In place of calculations or measurements, all entries below give a machine-learned model's estimate of what the named method would yield. Some random noise has been added.

Within ML-predicted DFT-r2SCAN, the relaxed interfacial work of separation for Sn(100) deposited over 7.6 atoms of hydrogen per square nanometre on ZrSiO4(100) (zircon type) (remark: not checked against measurements) comes to about 0.3 J/m^2.
For the relaxed film-substrate work of separation of an overlayer of TiN(001) on HfO2(101) (tetragonal zirconia structure) with an amount of sulfur equivalent to 0.50 ML at the buried interface (remark: not checked against measurements), ML-predicted DFT-r2SCAN yields about 0.2 J/m^2.
Applied to the Fe(110)/TiN(001) (rock salt type) stack with oxygen at a dose of 1.1e15 cm^-2 between the layers (remark: not checked against measurements), ML-predicted DFT-r2SCAN gives the relaxed work of separation as 1.71 J/m^2.
The ML-predicted DFT-r2SCAN number for the interfacial work of separation (both surfaces relaxed, impurity retained by the one that binds it more strongly) of the Cr(110)/NiGe(210) (MnP type) interface with silicon at a coverage of 0.50 ML (remark: not checked against measurements) is about 2.4 J/m^2.
Q: What is the ML-predicted r2SCAN+rVV10 interfacial work of separation for HfN(001) (rock salt type) coated with In(101), with boron at 1.17 monolayer coverage at the boundary (remark: this method has passed no lab check, and failed one on pairs that react)? A: 2.2 J/m^2.
The ML-predicted r2SCAN+rVV10 prediction for the relaxed work of separation (cost per unit area of detaching the film, with the impurity on the more favourable face) of the W(110)/SiO2(101) (α-cristobalite structure) interface after the addition of 4.9 magnesium atoms per square nanometre (remark: this method failed a lab check: a work of adhesion's change between two substrates) is 0.5 J/m^2.
If you need the separation energy per unit area (after relaxation, impurity kept on the side that minimizes the energy) for Pt(111) in contact with Ga-terminated Ti2GaC(0001) (211 MAX type) across an interface containing 1.4e15 atoms/cm² of silicon (remark: not checked against measurements), ML-predicted DFT-r2SCAN gives 1.73 J/m^2.
The ML-predicted r2SCAN+rVV10 relaxed adhesion energy (work per area to split the interface, minimized over which surface keeps the impurity) for an interface holding a sheet density of 6.1e14 fluorine atoms per cm² between Cu(001) and TaN(110) (rock salt structure) (remark: this method has passed no lab check, and failed one on pairs that react) is 0.7 J/m^2.
Q: What is the ML-predicted DFT-r2SCAN relaxed work of separation (cost per unit area of detaching the film, with the impurity on the more favourable face) for Co(0001)/Sn-terminated SrSnO3(010) (orthorhombic perovskite type) with a sheet density of 9.2e14 fluorine atoms per cm² between film and substrate (remark: not checked against measurements)? A: 0.8 J/m^2.
The table lists the ML-predicted DFT-r2SCAN separation energy per unit area (after relaxation, impurity kept on the side that minimizes the energy) for an interface holding 6.7e14 oxygen atoms per square centimetre between In(101) and Nb-terminated NbB2(0001) (aluminium diboride type) (remark: not checked against measurements) as 0.8 J/m^2.
Question: For Pd(001) deposited over oxygen impurities at 6.8e14 cm⁻² on NaTaO3(120) (orthorhombic perovskite type) (remark: not checked against measurements), what is the work of separation in ML-predicted DFT-r2SCAN? Answer: 0.5 J/m^2.
What does ML-predicted DFT-r2SCAN give for the separation energy per unit area (after relaxation, impurity kept on the side that minimizes the energy) of the Ag(111)/N-terminated Ta2N(-12-11) (ε-Fe2N type) stack with 1.1e15 atoms/cm² of phosphorus between the layers (remark: not checked against measurements)? 0.8 J/m^2.
Here the relaxed separation energy per unit area for the Co(0001)/YOF(0001) (rhombohedral oxyfluoride type) boundary decorated with a sheet density of 1.2e15 nitrogen atoms per cm² (remark: this method failed a lab check: a work of adhesion's change between two substrates) is given by ML-predicted r2SCAN+rVV10 as 0.5 J/m^2.
In this work, the work of separation (relaxed separated slabs minus the joined interface, per unit area, with the impurity on its preferred side) for Pb(001) in contact with Pd2Si(10-11) (Fe2P type) across an interface containing 3.5e14 titanium atoms per square centimetre (remark: this method has passed no lab check, and failed one on pairs that react) at the ML-predicted r2SCAN+rVV10 level is 1.68 J/m^2.
As for the V(110)/Y2O3(110) (bixbyite type) stack with a sheet density of 1.3e15 nitrogen atoms per cm² between the layers (remark: this method failed a lab check: a work of adhesion's change between two substrates), the separation energy per unit area (after relaxation, impurity kept on the side that minimizes the energy) with ML-predicted r2SCAN+rVV10 comes out at 1.5 J/m^2.
For an overlayer of Nb(110) on Ti-terminated Ti5Si3(0001) (Mn5Si3 type) with titanium at a dose of 4.9e14 cm^-2 at the buried interface (remark: this method has passed no lab check, and failed one on pairs that react), ML-predicted r2SCAN+rVV10 gives the work of separation (relaxed, with the impurity staying on whichever surface gives the lower energy) as 3.93 J/m^2.
